Machine-learning estimates, not calculations

ML-predicted HSE06 gives the Co interstitial directly beside the P_Si substitutional defect in diamond cubic Si (space group Fd-3m) (remark: shallow levels aren't counted) a ε(+1/0) above the valence band maximum of 0.85 eV.

surrogate r2SCAN predicts that Mn(i) with charge -1 in SiC (space group P63mc) (4H) has an energy barrier for diffusion (excluding formation) of 2.44 eV.

ML-estimated HSE06 gives substitutional arsenic on the oxygen sublattice paired with tin in place of one hafnium atom in monoclinic HfO2 (remark: shallow levels aren't counted) a thermodynamic charge transition level (-1/-3) from the valence band of 4.9 eV.